# Machine-learning estimates for real and hypothetical materials

ML-r2SCAN+D3 gives amorphous As27Se35S38 (at.%) (remark: a learned potential made the glass) an estimated gap without tail states of 1.88 eV.
ML-HSE predicts that amorphous (SiO2)0.742(La2O3)0.132(Ta2O5)0.126 (remark: a learned potential made the glass) has an estimated E_gap (incl. tail states) of 5.38 eV.
ML-HSE gives amorphous Ge13Te18Se69 (at.%) (remark: a learned potential made the glass) an estimated gap without tail states of 1.96 eV.
ML-HSE predicts that amorphous La60Si24Mg9Y7 oxynitride with 15% N (remark: a learned potential made the glass) has an estimated E_gap (incl. tail states) of 4.12 eV.